Estimates for ideal, clean interfaces

film of Zr2InN(0001) (P63/mmc) on V2GaC(0001) (P63/mmc) by ML-estimated r2SCAN+rVV10 => work of separation 4.5 J/m²